| formula | space group | method | width of hyperbolic range [eV] |
|---|---|---|---|
| Mn8CaS16 | I-4m2 | ML-DFT-r2SCAN | 0.000 |
| LaYNi4Sn2 | P-6m2 | ML-DFT-r2SCAN | 0.000 |
| Fe3Er2Ge6 | Cmmm | ML-DFT-r2SCAN | 0.000 |
| Rh2NB2 | P4/mbm | ML-DFT-r2SCAN | 0.086 |
| Mn2V2Nb | R-3m | ML-DFT-r2SCAN | 0.000 |
| PdIr2Fe3Hf2 | C2/m | ML-DFT-r2SCAN | 0.000 |
| Cu2PtLa8 | C2/m | ML-DFT-r2SCAN | 0.000 |
| GaNiSi | R-3m | ML-DFT-r2SCAN | 0.000 |
| AlTi6Mg3Hf9O6 | Pmm2 | ML-DFT-r2SCAN | 0.000 |
| Al2CuY6 | P4_2/mnm | ML-DFT-r2SCAN | 0.000 |
| Sr2AuPb2 | C2/m | ML-DFT-r2SCAN | 0.001 |
| Zn3Ga14Zr2 | R-3m | ML-DFT-r2SCAN | 0.000 |
| MoNb2Te4 | P1 | ML-r²SCAN+rVV10 | 0.000 |
| AuCu33F9 | Immm | ML-DFT-r2SCAN | 0.017 |
| GaTiHf5C4 | P3m1 | ML-DFT-r2SCAN | 0.000 |
| CuCo3Zr8Lu3Y | P-42m | ML-DFT-r2SCAN | 0.000 |